Output of a DFT surrogate:

Formula  Space group  Functional  Young modulus [GPa]
monoclinic Zn5Ni3Ge2Pt10  C2/m  ML-DFT-r2SCAN  185
monoclinic AlGa2OHF5  P2  ML-r2SCAN+rVV10  81
MgMn2As2  I4/mmm  ML-DFT-r2SCAN  50
orthorhombic Li3RbI4  Pmn2_1  ML-DFT-r2SCAN  13.2
BaSnSi2S6  Cmcm  ML-r2SCAN+rVV10  39.0
TaNbAg2Sn9Te5Se3  R3m  ML-r2SCAN+rVV10  49.7
LaRh2Ga  R-3m  ML-r2SCAN+rVV10  118
rhombohedral Y8CAs3Se3  R-3m  ML-DFT-r2SCAN  126